# Properties predicted by machine learning for possibly hypothetical materials (not first-principles results)

formula, method, GB segregation free energy [eV]
Zr in Pt at 550 K, ML-r²SCAN, -0.20